## ZnSe0.75Te0.25/MgS heterojunction, strained to GaAs (001)
ML-HSE06 with spin–orbit coupling results
remark: this method failed a lab check
valence band offset ΔE_v (positive if lower in MgS): 2.1 eV

## GePt4Rh5 (112) (space group Pnma, No. 62)
ML-DFT (r2SCAN) results
surface energy per unit area: 1.9 J/m²